ML-r²SCAN+rVV10 with HSE06 band edges predicts that cubic GeTe (100) on a rhombohedral CuRhO₂ (101̄4) substrate has a valence band lineup (GeTe measured from CuRhO₂) of 1.0 eV.
ML-r²SCAN+rVV10 with HSE06 band edges predicts that trigonal Pd₃P₂S₈ (0001) on a hexagonal MoS₂ (0001) substrate has a valence band lineup (Pd₃P₂S₈ measured from MoS₂) of -1.4 eV.
ML-r²SCAN+rVV10 with HSE06 band edges gives TiO₂ (101) (I4₁/amd) on a TiO₂ (100) (P4₂/mnm) substrate, fit 3 a valence band lineup (film measured from the substrate) of -0.3 eV.
ML-r²SCAN+rVV10 with HSE06 band edges predicts that orthorhombic Rb₂Se₃ (010) on an olivine-type BeAl₂O₄ (100) substrate has a valence band lineup (Rb₂Se₃ measured from BeAl₂O₄) of 1.9 eV.
ML-r²SCAN+rVV10 with HSE06 band edges predicts that cubic ZrO₂ (110) on a tetragonal Cu₂HgGeS₄ (001) substrate has a valence band lineup (ZrO₂ measured from Cu₂HgGeS₄) of -2.1 eV.
ML-r²SCAN+rVV10 with HSE06 band edges predicts that monoclinic Y₂SiO₅ (101̄) on a rhombohedral Bi₂GeTe₄ (0001) substrate has a valence band lineup (Y₂SiO₅ measured from Bi₂GeTe₄) of -2.7 eV.
ML-r²SCAN+rVV10 with HSE06 band edges predicts that cubic KMgF₃ (100) on a rhombohedral RbLaS₂ (101̄1) substrate has a valence band lineup (KMgF₃ measured from RbLaS₂) of -3.9 eV.
ML-r²SCAN+rVV10 with HSE06 band edges predicts that rhombohedral RbLaSe₂ (0001) on a hexagonal MoTe₂ (0001) substrate has a valence band lineup (RbLaSe₂ measured from MoTe₂) of 0.8 eV.
ML-r²SCAN+rVV10 with HSE06 band edges gives antifluorite Li₂O (111) on an anti-Ruddlesden-Popper Ca₄P₂O (001) substrate, fit 2 a valence band lineup (Li₂O measured from Ca₄P₂O) of -2.5 eV.
ML-r²SCAN+rVV10 with HSE06 band edges gives tetragonal BaHfN₂ (001) on a SiC (100) (F4̄3m) substrate a valence band lineup (BaHfN₂ measured from SiC) of 0.6 eV.
ML-r²SCAN+rVV10 with HSE06 band edges gives cubic IrP₃ (100) on a B1 NaI (100) substrate, fit 2 a valence band lineup (IrP₃ measured from NaI) of 1.7 eV.
ML-r²SCAN+rVV10 with HSE06 band edges predicts that InSe (0001) (P6̄m2) on a monoclinic As₂Se₃ (010) substrate has a valence band lineup (InSe measured from As₂Se₃) of 0.0 eV.
ML-r²SCAN+rVV10 with HSE06 band edges gives tetragonal InPS₄ (100) on a cubic BaSnO₃ (110) substrate, fit 4 a valence band lineup (InPS₄ measured from BaSnO₃) of 1.2 eV.
ML-r²SCAN+rVV10 with HSE06 band edges gives 4H-CdBr₂ (0001) [4H polytype] on a tetragonal KAgO (101) substrate a valence band lineup (CdBr₂ measured from KAgO) of -3.2 eV.
ML-r²SCAN+rVV10 with HSE06 band edges gives orthorhombic OsP₂ (010) on a chalcopyrite CuBS₂ (110) substrate a valence band lineup (OsP₂ measured from CuBS₂) of -0.1 eV.
ML-r²SCAN+rVV10 with HSE06 band edges gives tetragonal Sr₂ZnN₂ (001) on a perovskite YScO₃ (001) substrate a valence band lineup (Sr₂ZnN₂ measured from YScO₃) of 2.4 eV.
ML-r²SCAN+rVV10 with HSE06 band edges predicts that tetragonal BaHfN₂ (001) on a tetragonal Ba₃TiS₅ (001) substrate has a valence band lineup (BaHfN₂ measured from Ba₃TiS₅) of 0.6 eV.
ML-r²SCAN+rVV10 with HSE06 band edges predicts that monoclinic MgWO₄ (111̄) on a monoclinic Te₂O₅ (001) substrate has a valence band lineup (MgWO₄ measured from Te₂O₅) of -0.2 eV.
ML-r²SCAN+rVV10 with HSE06 band edges predicts that perovskite LaLuO₃ (100) on a cubic Sc₂O₃ (100) substrate has a valence band lineup (LaLuO₃ measured from Sc₂O₃) of 0.2 eV.
ML-r²SCAN+rVV10 with HSE06 band edges gives tetragonal LaOF (100) on an orthorhombic BaCu₂Se₂ (100) substrate a valence band lineup (LaOF measured from BaCu₂Se₂) of -2.7 eV.
ML-r²SCAN+rVV10 with HSE06 band edges predicts that F-43m ZnTe(110) on Amm2 BaTiO3(010), fit 2 has a valence band lineup (ZnTe measured from BaTiO₃) of 2.8 eV.
ML-r²SCAN+rVV10 with HSE06 band edges predicts that monoclinic YNbO₄ (010) on a cubic BN (110) substrate has a valence band lineup (YNbO₄ measured from BN) of -1.9 eV.
ML-r²SCAN+rVV10 with HSE06 band edges gives monoclinic ScAl₃N₄ (010) [wurtzite (11-20)] on a rhombohedral InF₃ (101̄4) substrate a valence band lineup (ScAl₃N₄ measured from InF₃) of 3.4 eV.
ML-r²SCAN+rVV10 with HSE06 band edges gives tetragonal SnF₄ (001) on an orthorhombic PbCl₂ (100) substrate, fit 2 a valence band lineup (SnF₄ measured from PbCl₂) of -3.8 eV.
ML-r²SCAN+rVV10 with HSE06 band edges predicts that rhombohedral YOF (0001) on a tetragonal BaTiO₃ (100) substrate has a valence band lineup (YOF measured from BaTiO₃) of -0.4 eV.
ML-r²SCAN+rVV10 with HSE06 band edges gives monoclinic Bi₂Se₃O₁₀ (100) on a cubic SrS (100) substrate a valence band lineup (Bi₂Se₃O₁₀ measured from SrS) of -2.2 eV.
ML-r²SCAN+rVV10 with HSE06 band edges predicts that rhombohedral CaPdF₆ (011̄2) on a trigonal CaZn₂As₂ (0001) substrate has a valence band lineup (CaPdF₆ measured from CaZn₂As₂) of -3.7 eV.
ML-r²SCAN+rVV10 with HSE06 band edges predicts that P4/nmm Bi2OS2(001) on Fm-3m KF(100) has a valence band lineup (Bi₂OS₂ measured from KF) of 3.1 eV.
ML-r²SCAN+rVV10 with HSE06 band edges gives antifluorite Na₂O (110) on a SrAs₂S₆ (101̄0) (P3̄1m) substrate a valence band lineup (Na₂O measured from SrAs₂S₆) of 0.1 eV.
ML-r²SCAN+rVV10 with HSE06 band edges gives F-43m ZnTe(111)B on P63mc InN(11-20) a valence band lineup (ZnTe measured from InN) of 0.5 eV.
ML-r²SCAN+rVV10 with HSE06 band edges predicts that hexagonal InN (101̄0) on a trigonal SiO₂ (011̄1) substrate has a valence band lineup (InN measured from SiO₂) of 2.7 eV.
ML-r²SCAN+rVV10 with HSE06 band edges gives R-3m CuInO2(11-20) on I-42d MgGeAs2(100) a valence band lineup (CuInO₂ measured from MgGeAs₂) of -0.9 eV.